These calculated values have been blurred a little, so none is exact

## HfO2 (Pca21), N substituting for O paired with the Ta_Hf substitutional defect at nearest-neighbour distance
approximate HSE06 results
+3/+2 charge-state transition energy above the VBM: 1.22 eV